Estimated by a model fitted to DFT

Q: What does ML-predicted r2SCAN give for diffusion of interstitial ruthenium in zinc blende ZnTe (q = +2)?
A: The migration barrier is 1.12 eV.

Q: What does ML-HSE06 give for a boron dopant on a tin site complexed with an aluminum dopant on a tin site (B_Sn–Al_Sn) in cassiterite (SnO2) (remark: shallow levels aren't counted)?
A: The transition level below conduction band (0/-1) is 1.53 eV.

Task: estimate the ML-HSE06 result for a cobalt interstitial complexed with a niobium dopant on a hafnium site (Co_i–Nb_Hf) in baddeleyite-type HfO2 (remark: shallow levels aren't counted).
Answer: transition level below conduction band (-2/-3) 0 eV

Task: estimate the surrogate HSE06 result for a cobalt interstitial complexed with a silicon dopant on an aluminum site (Co_i–Si_Al) in alpha-Al2O3.
Answer: binding energy (positive if they attract) (Si_Al(+1) + Co_i(+2) → Si_Al–Co_i(+3)) -0.79 eV

Q: What does ML-HSE06 give for a zirconium dopant on a silicon site complexed with a lutetium dopant on a silicon site (Zr_Si–Lu_Si) in alpha-quartz SiO2 [#154] (remark: shallow levels aren't counted)?
A: The transition level above valence band (+1/0) is 1.02 eV.

Q: What does estimated HSE06 give for a manganese interstitial complexed with a magnesium dopant on an aluminum site (Mn_i–Mg_Al) in zinc blende AlAs [#216]?
A: The binding energy (positive if they attract) (between neutral defects) is 2.1 eV.

Task: estimate the ML-estimated HSE06 result for Zn on Si's site next to interstitial Cl in diamond cubic Si [Fd-3m].
Answer: binding energy (positive if they attract) (Zn_Si(-2) + Cl_i(+1) → Zn_Si–Cl_i(-1)) 1.51 eV

Q: What does ML-predicted HSE06 give for a scandium dopant on a zirconium site complexed with an arsenic dopant on a hafnium site (Sc_Zr–As_Hf) in ordered Hf0.5Zr0.5O2 [#7] (alloy with ordered site occupancy)?
A: The binding energy (positive if they attract) (between neutral defects) is 3.31 eV.

Task: estimate the estimated HSE06 result for Fe on Al's site next to interstitial Ni in wurtzite AlN [P63mc].
Answer: binding energy (positive if they attract) (between neutral defects) 0.69 eV

Task: estimate the ML-predicted HSE06 result for a sodium dopant on a zinc site complexed with a cadmium dopant on a zinc site (Na_Zn–Cd_Zn) in cubic ZnS.
Answer: binding energy (positive if they attract) (Cd_Zn(+1) + Na_Zn(-1) → Cd_Zn–Na_Zn(0)) 0.48 eV

Task: estimate the surrogate HSE06 result for a copper interstitial complexed with a substitutional vanadium atom in C [#227].
Answer: binding energy (positive if they attract) (vanadium_C(-1) + Cu_i(0) → vanadium_C–Cu_i(-1)) 1.8 eV

Q: What does ML-predicted HSE06 give for a cobalt interstitial complexed with a rhenium dopant on a silicon site (Co_i–Re_Si) in zircon-type ZrSiO4 (remark: shallow levels aren't counted)?
A: The transition level above valence band (+5/+4) is 1.66 eV.

Task: estimate the surrogate HSE06 result for a manganese interstitial complexed with a sulfur dopant on a silicon site (Mn_i–S_Si) in 4H-SiC.
Answer: binding energy (positive if they attract) (S_Si(0) + Mn_i(-1) → S_Si–Mn_i(-1)) 1.48 eV

Q: What does ML-HSE06 give for a nitrogen antisite on the oxygen site complexed with a magnesium dopant on a silicon site (N_O–Mg_Si) in Si2N2O [#36] (remark: shallow levels aren't counted)?
A: The transition level above valence band (0/-1) is 1.95 eV.

Q: What does estimated r2SCAN give for Ti migration by the interstitial mechanism in ZrO2 [P21/c] (monoclinic, charge +1)?
A: The migration barrier is 2.68 eV.

Q: What does surrogate HSE06 give for a fluorine dopant on a nitrogen site complexed with an aluminum dopant on a boron site (F_N–Al_B) in hexagonal BN (remark: shallow levels aren't counted)?
A: The transition level above valence band (+2/+1) is 1.95 eV.

Task: estimate the surrogate HSE06 result for a carbon interstitial complexed with a lutetium dopant on a zinc site (C_i–Lu_Zn) in wurtzite ZnO [#186] (remark: shallow levels aren't counted).
Answer: transition level above valence band (+2/+1) 1.14 eV

Q: What does ML-HSE06 give for a chlorine dopant on an oxygen site complexed with a silver dopant on a gallium site (Cl_O–Ag_Ga) in beta-Ga2O3 (remark: shallow levels aren't counted)?
A: The transition level above valence band (+2/+1) is 0.3 eV.

Q: What does ML-HSE06 give for a vacancy on the arsenic sublattice complexed with a rhenium dopant on a gallium site (V_As–Re_Ga) in zinc blende GaAs [#216] (remark: shallow levels aren't counted)?
A: The transition level above valence band (0/-1) is 0.86 eV.

Q: What does surrogate HSE06 give for a vacancy on the magnesium sublattice complexed with a beryllium dopant on a magnesium site (V_Mg–Be_Mg) in MgO [#225] (remark: shallow levels aren't counted)?
A: The transition level below conduction band (-1/-2) is 5.11 eV.

Q: What does ML-estimated r2SCAN give for diffusion of interstitial molybdenum in rutile GeO2 (q = +2)?
A: The migration barrier is 1.84 eV.

Task: estimate the ML-HSE06 result for Si on Ca's site next to a vacancy of F in CaF2 [Fm-3m].
Answer: binding energy (positive if they attract) (Si_Ca(-2) + v_F(0) → Si_Ca–v_F(-2)) 1.56 eV

Q: What does ML-predicted HSE06 give for interstitial N next to interstitial Ni in bixbyite In2O3 [Ia-3]?
A: The binding energy (positive if they attract) (N_i(-1) + Ni_i(+1) → N_i–Ni_i(0)) is 1.21 eV.

Q: What does estimated HSE06 give for a carbon interstitial complexed with an yttrium dopant on an indium site (C_i–Y_In) in CuAu-I ordered In0.5Ga0.5As [#115] (alloy with ordered site occupancy) (remark: shallow levels aren't counted)?
A: The transition level above valence band (+2/0) is 0.24 eV.